In0.625Ga0.375As0.125P0.875/In0.8125Ga0.1875P on GaAs0.875P0.125(110) by ML-HSE06+SOC (remark: this method failed a lab check) => CBM of In0.8125Ga0.1875P relative to In0.625Ga0.375As0.125P0.875 -0.06 eV
interface of In0.4375Ga0.5625As0.875P0.125 with In0.4375Al0.375Ga0.1875As (substrate: GaAs(001)) by ML-HSE06+SOC (remark: this method failed a lab check) => CBM of In0.4375Al0.375Ga0.1875As relative to In0.4375Ga0.5625As0.875P0.125 0.28 eV
interface of Si1−xGex (x = 0.6875) with In0.0625Al0.5Ga0.4375As0.8125P0.1875 (substrate: GaAs(001)) by ML-HSE06+SOC (remark: this method failed a lab check) => CBM of In0.0625Al0.5Ga0.4375As0.8125P0.1875 relative to Si0.3125Ge0.6875 0.27 eV
interface of InSb with InxAl1−xAs (x = 0.4375) (substrate: GaAs0.9375Sb0.0625(001)) by ML-HSE06+SOC (remark: this method failed a lab check) => CBM of In0.4375Al0.5625As relative to InSb 0.53 eV
interface of InxGa1−xAs (x = 0.6875) with InxAl1−xSb (x = 0.125) (substrate: InAs0.5P0.5(001)) by ML-HSE06+SOC (remark: this method failed a lab check) => CBM of In0.125Al0.875Sb relative to In0.6875Ga0.3125As 1.14 eV
interface of In0.1875Ga0.8125As0.5625P0.4375 with GaAs1−xPx (x = 0.0625) (substrate: GaAs(110)) by ML-HSE06+SOC (remark: this method failed a lab check) => CBM of GaAs0.9375P0.0625 relative to In0.1875Ga0.8125As0.5625P0.4375 -0.03 eV
interface of CdxMg1−xS (x = 0.1875) with In0.1875Al0.375Ga0.4375As0.75Sb0.25 (substrate: In0.125Ga0.875As(001)) by ML-HSE06+SOC (remark: this method failed a lab check) => CBM of In0.1875Al0.375Ga0.4375As0.75Sb0.25 relative to Cd0.1875Mg0.8125S -0.02 eV
interface of AlAs1−xSbx (x = 0.875) with In0.5Ga0.5As0.5625Sb0.4375 (substrate: InAs(001)) by ML-HSE06+SOC (remark: this method failed a lab check) => CBM of In0.5Ga0.5As0.5625Sb0.4375 relative to AlAs0.125Sb0.875 -0.98 eV
interface of Al0.8125Ga0.1875As0.375Sb0.625 with AlAs1−xSbx (x = 0.625) (substrate: GaAs0.5Sb0.5(001)) by ML-HSE06+SOC (remark: this method failed a lab check) => CBM of AlAs0.375Sb0.625 relative to Al0.8125Ga0.1875As0.375Sb0.625 -0.08 eV
interface of Si1−xGex (x = 0.25) with Si0.75Ge0.125Sn0.125 (substrate: Si0.5Ge0.5(001)) by ML-HSE06+SOC (remark: this method failed a lab check) => CBM of Si0.75Ge0.125Sn0.125 relative to Si0.75Ge0.25 0.12 eV
interface of InxAl1−xAs (x = 0.75) with Al0.6875Ga0.3125As0.625Sb0.375 (substrate: In0.25Al0.75As(001)) by ML-HSE06+SOC (remark: this method failed a lab check) => CBM of Al0.6875Ga0.3125As0.625Sb0.375 relative to In0.75Al0.25As 0.73 eV
interface of In0.25Ga0.75As0.125P0.875 with GaAs (substrate: In0.49Ga0.51As(110)) by ML-HSE06+SOC (remark: this method failed a lab check) => CBM of GaAs relative to In0.25Ga0.75As0.125P0.875 -0.23 eV
interface of InxGa1−xAs (x = 0.1875) with Ge (substrate: GaAs0.5625P0.4375(001)) by ML-HSE06+SOC (remark: this method failed a lab check) => CBM of Ge relative to In0.1875Ga0.8125As 0.17 eV
interface of AlxGa1−xAs (x = 0.125) with Al0.125Ga0.875As0.9375P0.0625 (substrate: GaAs(001)) by ML-HSE06+SOC (remark: this method failed a lab check) => CBM of Al0.125Ga0.875As0.9375P0.0625 relative to Al0.125Ga0.875As 0.03 eV
interface of HgxZn1−xSe (x = 0.5625) with GaP1−xSbx (x = 0.5625) (substrate: InP(001)) by ML-HSE06+SOC (remark: this method failed a lab check) => CBM of GaP0.4375Sb0.5625 relative to Hg0.5625Zn0.4375Se 1.06 eV
interface of GaAs1−xPx (x = 0.5625) with Al0.6875Ga0.3125As0.125P0.875 (substrate: InP(110)) by ML-HSE06+SOC (remark: this method failed a lab check) => CBM of Al0.6875Ga0.3125As0.125P0.875 relative to GaAs0.4375P0.5625 0.18 eV